Predictions of a model fitted to DFT for known or invented materials (not first-principles results).

[ML-r2SCAN with HSE06's shift] amorphous As27Se46Sb27 (remark: a learned potential made the glass; this method failed a lab check): estimated Tauc optical gap = 1.2 eV
[ML-r²SCAN] Li2BaTa2O7 (I4/mmm, #139): mh* = 2.8 m_e
[ML-r²SCAN] Sc6Fe2Co (Immm, #71), (001) face: surface energy σ = 1.4 J m-2
[ML-HSE06] K2Ag2GeS4 (Fddd, #70), antisite germanium on the potassium sublattice (remark: further charges may be stable): transition level ε(+/0) measured from the VBM = 1.2 eV
[ML-PBEsol] LaCo2Cd3 (P6/mmm, #191), (11-20) face: WF = 3.8 eV
[ML-r²SCAN] Y3Pd2 (P4/mbm, #127), (111) face: WF = 3.2 eV
[ML-r²SCAN] W3Bi electrode on a-SiO2 (remark: a learned potential made the glass; this method failed a lab check): effective metal work function = 4.1 eV
[ML-r²SCAN] a-Zr25.7Te5.8Mg2.7O65.8 (remark: a learned potential made the glass): zero-frequency dielectric constant = 21
[ML-r2SCAN+rVV10] TiAl(101) on NiSi2(110) (fluorite structure) (remark: this method failed a lab check): work of interfacial separation per unit area = 3.2 J m-2
[ML-DD-RSH-CAM] GeS3 (Pnma), N on S's site (remark: further charges may be stable): transition level ε(0/-) measured from the VBM = 1.8 eV
[ML-r2SCAN with HSE06's shift] a-Zn43.5Ca6.5O50 (remark: a learned potential made the glass; this method failed a lab check): estimated Tauc optical gap = 2.3 eV
[ML-r2SCAN+rVV10] TaW2ReS8 (Cm, #8): estimated band gap Eg = 0.8 eV
[ML-r²SCAN] SrRuGe (P4/nmm, #129), (101) face: Ead of O using r²SCAN = -1.5 eV
[ML-r2SCAN+rVV10] Al2InBSb4 (P4/m, #83): mh* = 0.3 m_e
[ML-r²SCAN] Ca2Al2O5 (P212121, #19): me* = 0.5 m_e
[ML-r2SCAN+rVV10] Y4Bi3Se (Cmmm), (101) surface: surface energy σ = 0.7 J m-2
[ML-r2SCAN+rVV10 with HSE06 band edges] interface between Co(0001) and polar orthorhombic hafnia-type HfO2(110): ΦBn = 2.8 eV
[ML-r2SCAN+U on a learned potential's paths] MnPO4 (Cmcm, #63), oxygen vacancy (V(O)) diffusion, path: the easiest: migration energy = 0.9 eV
[ML-r2SCAN+rVV10] amorphous Ge7Te28Se65 (remark: a learned potential made the glass): density = 4.7 g/cm^3
[ML-HSE06] CdSnF6 (R-3, #148), oxygen substituting for fluorine (remark: further charges may be stable): transition level ε(+/0) measured from the VBM = 1.5 eV
[ML-r²SCAN] a-Si24Y10.5Sc1.8O57.9N5.7 (remark: a learned potential made the glass): ΔEf = -3.0 eV/atom
[ML-r²SCAN] stack with a mixed oxide of protactinium (75%) and titanium (25%) between amorphous SiO2 and amorphous HfO2 (remark: a learned potential made the glass; this method failed a lab check; the HfO2 is largely crystalline): threshold-voltage change (ΔVTH) = -0.18 V
[ML-r²SCAN] PtSn4Tm2 (P-3m1, #164), (0001) face: WF = 4.6 eV
[ML-r²SCAN] amorphous germanium-tellurium-sulfur (9 at.% Ge, 30 at.% Te and 61 at.% S) (remark: a learned potential made the glass): zero-frequency dielectric constant = 13